The ML-estimated band-gap energy of Ti1.8Si0.2O3 is 0.17 eV at ambient temperature.

The ML-estimated band-gap energy of Bi2Se2.7S0.3 is 0.59 eV at ambient temperature.